Q: What does an ML model of the study of adsorption in HSE06 (starting from r²SCAN+rVV10's structures) give for a (310)-oriented AlMg2SiWZn surface in Fdd2?
A: The hybrid-DFT (HSE06) adsorption energy for *O is -1.79 eV.

Q: What does ML-DFT (r2SCAN) give for an amorphous SiO2/HfO2 stack with an oxide layer whose cations are 50% europium and 50% radium (remark: a learned potential made the glass; this method failed a lab check; the HfO2 is largely crystalline)?
A: The shift in threshold voltage is -0.863 V.

Q: What does an ML model of the study of adsorption in HSE06+D4 (starting from r²SCAN's structures) give for the (110) surface of AlTiC2 (aluminum titanium carbide) in P4/mmm?
A: The ΔE_H* (HSE06+D4) is -1.44 eV.

Q: What does ML-r²SCAN+rVV10 with HSE06 band edges give for the Rh(100)/1L α-In2Se3 (octahedral In down) junction (remark: this method failed a lab check)?
A: The Schottky barrier to the conduction band is -0.05 eV.

Task: estimate the ML-DFT (r2SCAN) result for Sc2Pd3Cu intermetallic in P-3m1.
Answer: bulk modulus B0 131 GPa

Task: estimate the ML-HSE06 + SOC result for an Al0.6875Ga0.3125P0.25Sb0.75/Al0.625Ga0.375As0.875P0.125 heterostructure on a (001) GaAs substrate (remark: this method failed a lab check).
Answer: hole barrier from Al0.6875Ga0.3125P0.25Sb0.75 into Al0.625Ga0.375As0.875P0.125 0.99 eV

Q: What does ML-DFT (r2SCAN) give for CaBAsO5 in P21/c?
A: The bulk modulus B0 is 116 GPa.

Q: What does ML-r²SCAN+rVV10 give for the AlAsS4 homobilayer (remark: this method failed a lab check)?
A: The work of separation W_sep is 0.215 J/m².

Q: What does ML-RPBE give for the (110) surface of GaY3As4 (gallium yttrium arsenide) in P-43m?
A: The DFT-RPBE adsorption energy E_ads of H is 0.12 eV.

Q: What does ML-r²SCAN+rVV10 give for monolayer WS2 on In(101)?
A: The unrelaxed work of adhesion is 0.40 J/m².

Task: estimate the ML-DFT (r2SCAN) result for Ag2CsOs12Si10 in P4/mmm.
Answer: G-modulus 70 GPa

Task: estimate the ML-r²SCAN+rVV10 result for the (01-13) surface of PtZrS4 (platinum zirconium sulfide) in P3m1.
Answer: γ_surf 0.82 J/m²